Estimates, from a fitted model

ML-estimated band gap E_g [electronvolts]:
Mg0.96Mn0.04O2H2 is 5.15
Er₀.₅₇VY₀.₄₃O₄ is 3.64
Ga₀.₉₅Hg₀.₀₅Sb₀.₉₁Te₀.₀₉ is 0.66
InSiAgSe4 (space group I-4) is 2.17
Li₂.₈₂Au₀.₁₈InP₂ is 1.53
Cs₀.₀₁Tl₀.₉₉InSe₂ is 1.22
Sr₁.₅Ca₀.₅Pd₃O₈ is 1.25
As₂Nb₃O₉ is 2.43